Estimates, from a fitted model

ML-estimated band gap [electron volts]:
C11.4N7.6H18, 5.07
Cs2Al2SiGe3, 1.03
CuAs1.8P0.2O4, 2.44
BaNa2Sn2S6, 2.65
Pt2SrZnO6, 1.83
KZnAgHg2S4, 2.13
InGaCu1.96Rb0.04S4, 1.92
Na2Nb6SiAu2S14, 0.73
Y5Hf0.85C0.15N6, 1.67
ScLiSe2, 2.17
NaIn0.5Ho0.5O2, 4.48
RhGdO3, 1.74
Sr0.82Eu1.18GeSe4, 1.99
Ba2SrCu2HgO6, 1.29
VNaSe4, 1.28
PtRb2Br6, 1.81